Predictions of a model fitted to DFT for materials that may not exist (not first-principles results)

ML-DFT-HSE06 predicts that MoO3·H2O (P-1) has a predicted E_g of 4.61 eV.

ML-HSE06 + spin-orbit coupling gives the Zn0.8125Cd0.1875S0.0625Se0.9375/In0.5Ga0.5As0.5Sb0.5 heterojunction on AlAs0.8125P0.1875(001) (remark: this method failed a lab check) a valence band offset E_v(first layer) − E_v(second layer) of -1.65 eV.

ML-DFT-r2SCAN gives crystalline Lu on amorphous Al2O3 with 2 O/nm² between them (remark: a learned potential made the glass) an unrelaxed W_ad of 4.62 J m⁻².

ML-r²SCAN+rVV10 gives amorphous Ti0.54H0.46 (mass density 2.042 g cm⁻³) (remark: a learned potential made the glass) an elastic modulus of 120 GPa.

ML-DFT-r2SCAN gives CaCoSi3 (I4mm) an intrinsic resistivity at 300 K of 24.4 μΩ cm.

ML-DFT-HSE06 gives ZrCoPr2O6 (Ibca) (remark: without LO-TO splitting) a highest-frequency Γ mode without LO–TO splitting of 693 cm^-1.

ML-r²SCAN+rVV10 predicts that a two-layer VAgP2Se6 slab (remark: this method failed a lab check) has a work of separation of 0.263 J m⁻².

ML-DFT-r2SCAN predicts that a neutral missing O atom in Zn2InO3F (R-3c) (in the oxygen-rich limit) has an E_f of 4.12 eV.

ML-r²SCAN+rVV10 predicts that In5As3S3 (Pmm2) (temperature: 300 K) has a κ_lat without phonon-isotope scattering of 4.3 W/mK.

ML-r²SCAN+rVV10 gives P-3m1 CaZn2As2(0001) on Ibam SiS2(110) (remark: this method failed a lab check) a work of separation of 0.25 J m⁻².

ML-DFT-r2SCAN gives a-HfO2 covered by crystalline MoNiC2 (remark: a learned potential made the glass) an unrelaxed W_ad of 1.50 J m⁻².

ML-DFT-r2SCAN gives amorphous Si56La26Mg18 oxynitride with 36% N (remark: a learned potential made the glass) an E_form of -2.45 eV atom⁻¹.